Neither calculated nor measured, every value below is a machine-learned model's estimate of what the named method would find. Some random noise has been added.

Note that the ML-estimated r2SCAN impurity-modified work of separation for Ni(001) on Pd-ended PdCoO2(0001) (delafossite structure) with O at 0.81 monolayer coverage between them (remark: not checked against measurements) is 2.5 J/m².
System: a layer of Au(111) on a substrate of NbN(001) (rock salt structure) with 11.3 P atoms per square nanometre sandwiched between them (remark: not checked against measurements); functional: ML-estimated r2SCAN; work of separation (relaxed, with the impurity staying on whichever surface gives the lower energy): 0.7 J/m2.
ML-estimated r2SCAN | an overlayer of Pd(111) on ZrO2(-111) (baddeleyite structure) with Cl at an areal density of 11.3 nm^-2 at the buried interface (remark: not checked against measurements) | interfacial work of separation (both surfaces relaxed, impurity retained by the one that binds it more strongly) | 0.2 J/m²
According to ML-estimated r2SCAN+rVV10, the work of separation (relaxed, with the impurity staying on whichever surface gives the lower energy) for B-ended HfB2(0001) (aluminium diboride structure) coated with Sc(0001), with N at a dose of 6.7e14 cm^-2 at the boundary (remark: this method has passed no lab check, and failed one on pairs that react) equals 3.8 J/m2.
Property: film-substrate work of separation (including relaxation, with the impurity remaining on the surface where it is more stable); system: CuPd(110) deposited over 5.4 atoms/nm² of F on WO2(100) (tugarinovite structure) (remark: this method has passed no lab check, and failed one on pairs that react); ML-estimated r2SCAN+rVV10 value: about 0.40 J/m².
Here the relaxed work of separation (cost per unit area of detaching the film, with the impurity on the more favourable face) for W(110) in contact with Hf-ended aluminium diboride-type HfB2(0001) across an interface containing O at an areal density of 4.7 nm^-2 (remark: not checked against measurements) is given by ML-estimated r2SCAN as 2.9 J/m2.
Going by ML-estimated r2SCAN+rVV10, the relaxed work of separation (cost per unit area of detaching the film, with the impurity on the more favourable face) for TiSi-ended Mn5Si3-type Ti5Si3(0001) covered first with 3.1 atoms of Cl per square nanometre and then with TiAl(101) (remark: this method has passed no lab check, and failed one on pairs that react) should be 1.39 J/m2.
For a layer of Cr(110) on a substrate of Co2Si-type Ni2Si(100) with O at a coverage of 0.67 ML sandwiched between them (remark: not checked against measurements), the ML-estimated r2SCAN relaxed separation work is 1.0 J/m2.
